{"compound": "Sr2ZnSbAs", "space_group": "Cmc21", "system": "at 300 K", "method": "ML-r2SCAN+rVV10", "heat-carrier mean free path (median) [nm]": 20}